Machine-learning estimates, not calculations

crystal, theory, remark, work of separation [J/m²]
CsCl-type HoHg(110)/monoclinic YTaO4(001) stack, estimated r2SCAN+rVV10, this method failed a lab check: work of separation, 1.68
tetragonal Hf2Ge(112)/trigonal ZrTe2(0001) stack, estimated r2SCAN+rVV10, -, 1.51
cubic TiN(100)/CsCl-type NdCd(110) stack, estimated r2SCAN+rVV10, -, 1.54
orthorhombic Co2Si(100)/tetragonal ZrH2(101) stack, estimated r2SCAN+rVV10, -, 3.33
tetragonal LaOF(001)/tetragonal ZrO2(001) stack, estimated r2SCAN+rVV10, -, 1.87
tetragonal CoPt(100)/orthorhombic ThS2(011) stack, estimated r2SCAN+rVV10, this method failed a lab check: work of separation, 2.08
fcc Rh(110)/orthorhombic W2C(010) stack, estimated r2SCAN+rVV10, -, 5.16
ZrSi2-type HfGe2(021)/cubic Si(110) stack, estimated r2SCAN+rVV10, this method failed a lab check: work of separation, 2.01
monoclinic LuNbO4(22-1)/cubic Si(111) stack, estimated r2SCAN+rVV10, -, 1.9
half-Heusler HoAuSn(110)/cubic BP(110) stack, estimated r2SCAN+rVV10, -, 2.02
orthorhombic CaTi2O4(001)/hexagonal BN(0001) stack, estimated r2SCAN+rVV10, this method failed a lab check: work of separation, 0.75
cubic Rb2PtCl6(111)/tetragonal PdSe(100) stack, estimated r2SCAN+rVV10, -, 0.4
hexagonal TaS2(0001)/cubic Ir(111) stack, estimated r2SCAN+rVV10, -, 1.75
monoclinic LaVO4(011)/monoclinic In2Ge2O7(010) stack, estimated r2SCAN+rVV10, -, 1.24
Pm-3m NdZn(100) on Cmmm Nb5B6(010), estimated r2SCAN+rVV10, -, 3.61
rhombohedral IrF3(01-12)/hexagonal AlN(10-10) stack, estimated r2SCAN+rVV10, -, 1.83